Please note that all values here are machine-learned estimates of the indicated method's results, not actual calculations or measurements. Some random noise has been added.

For an interstitial nitrogen atom at the junction of IrO2 (rutile type) and SiGe (001) (remark: an idealized interface), the estimated r2SCAN interfacial segregation energy (energy at the preferred interface site, taking the semiconductor interior as zero) is -2.00 eV.
Estimated r2SCAN predicts the segregation energy (final minus initial energy as the dopant leaves the semiconductor interior for the best interface site) for substitutional phosphorus where IrO2 meets SiGe (001) (remark: an idealized interface) to be -0.9 eV.
For Na on SiGe (001) with zinc at a site normally held by Si at the interface (remark: an idealized interface), estimated r2SCAN gives the energy of segregation (dopant at the optimal interface site minus dopant in the semiconductor) as -0.9 eV.
For reference, the estimated r2SCAN minimum segregation energy (interface minus semiconductor interior, at the most favourable site) for an interstitial zirconium atom where Mg0.8Al0.2O1.1 meets Si (001) (remark: an idealized interface; a learned potential made the glass) is about -1.0 eV.
The interfacial segregation energy (energy at the preferred interface site, taking the semiconductor interior as zero) for a substitutional phosphorus atom at the plane of contact between La0.6Al0.4O1.5 and Ge (001) (remark: an idealized interface; a learned potential made the glass), according to estimated r2SCAN, is -1.77 eV.
If estimated r2SCAN is used for substitutional phosphorus on the Si site placed at the Sn0.6Zn0.4O1.6-on-Si (001) interface (remark: an idealized interface; a learned potential made the glass), the resulting dopant segregation energy is about -1.28 eV.
Density functional theory with estimated r2SCAN puts the dopant segregation energy (best interface site relative to the semiconductor interior, negative if the interface is preferred) for a single selenium atom replacing Ge located at the Ge (111)/Y5Ge3 (Mn5Si3 type) boundary (remark: an idealized interface) at -3.6 eV.
Evaluating the energy of segregation (dopant at the optimal interface site minus dopant in the semiconductor) for the nitrogen-on-Si substitution at the plane of contact between Gd5Si3 and Si (111) (remark: an idealized interface) with estimated r2SCAN gives -3.6 eV.
Estimated r2SCAN puts the segregation energy (best interface site versus semiconductor bulk, negative values favour pile-up) for one gold atom in an interstitial position at the Y3Si5/Ge (110) interface (remark: an idealized interface) at -3.2 eV.
For reference, the estimated r2SCAN dopant segregation energy for the lithium interstitial at the plane of contact between Lu2O3 and Ge (001) (remark: an idealized interface; a learned potential made the glass) is -1.73 eV.
The value we adopt for the estimated r2SCAN interfacial segregation energy (energy at the preferred interface site, taking the semiconductor interior as zero) of a single silver interstitial at the interface that Ge (110) forms with Y3Si5 (remark: an idealized interface) is -2.21 eV.
Using estimated r2SCAN, we find that the dopant segregation energy (best interface site relative to the semiconductor interior, negative if the interface is preferred) for the Tl/SiGe (110) heterointerface hosting a substitutional nitrogen atom (remark: an idealized interface) is -1.75 eV.
For an extra zirconium atom between lattice sites where PtGe2 meets Si (001) (remark: an idealized interface), the estimated r2SCAN interfacial segregation energy (energy at the preferred interface site, taking the semiconductor interior as zero) is -2.8 eV.
The entry for the W_i defect at the boundary between Si (111) and a film of Er (remark: an idealized interface) records the estimated r2SCAN segregation energy as about -1.4 eV.
When a single vanadium interstitial sitting between the ZrW2 film and the Si (001) surface (remark: an idealized interface) is treated with estimated r2SCAN, the interface segregation energy is about -2.1 eV.
The segregation energy per atom (most stable interface position minus a position inside the semiconductor) that estimated r2SCAN assigns to antimony on a host lattice site located at the Si (111)/Li boundary (remark: an idealized interface) is -1.9 eV.
The interface segregation energy (referenced to the dopant inside the semiconductor, negative if the best interface site attracts it) for the boron-on-Ge substitution in the interfacial region of Pd2Ge/Ge (111) (remark: an idealized interface), according to estimated r2SCAN, is 0.05 eV.
Estimated r2SCAN | tin on the Si sublattice at the interface of Mo3Ge on Si (110) (remark: an idealized interface) | interfacial segregation energy (energy at the preferred interface site, taking the semiconductor interior as zero) | about -0.18 eV
